Estimated by a model fitted to DFT

compound; theory; remark; result
Li(110) on LiTaO3(10−10) (lithium niobate structure); surrogate r2SCAN+rVV10; this method failed a lab check: a work of adhesion's change between two substrates; reversible work per unit area to separate the interface into two free surfaces 1.5 J m⁻²
Ni3S2(01-12) [R32] with a PdCoO2(01-12) [R-3m] overlayer; surrogate r2SCAN+rVV10; -; work per unit area to separate the interface into two free surfaces 1.9 J m⁻²
SrHg(110) [Pm-3m] with an AuSn4(010) [Ccce] overlayer; surrogate r2SCAN+rVV10; -; work per unit area to separate the interface into two free surfaces 1.3 J m⁻²
KTbS2(0001) [R-3m] with a Ta(110) [Im-3m] overlayer; surrogate r2SCAN+rVV10; this method failed a lab check: work of separation; work per unit area to separate the interface into two free surfaces 0.3 J m⁻²
RuP2(010) [Pnnm] with a Pt3Si(10-1) [C2/m] overlayer; surrogate r2SCAN+rVV10; this method failed a lab check: work of separation; work per unit area to separate the interface into two free surfaces 2.6 J m⁻²
PbTiO3(100) [P4mm] with a Ca(110) [Fm-3m] overlayer; surrogate r2SCAN+rVV10; this method failed a lab check: work of separation; work per unit area to separate the interface into two free surfaces 2.2 J m⁻²
Na2O(111) [Fm-3m] with a CuGaSe2(101) [I-42d] overlayer; surrogate r2SCAN+rVV10; -; work per unit area to separate the interface into two free surfaces 0.4 J m⁻²
ZnTe(111)A [F-43m] with a Ge2Sb2Te5(0001) [P-3m1] overlayer; surrogate r2SCAN+rVV10; -; work per unit area to separate the interface into two free surfaces 0.3 J m⁻²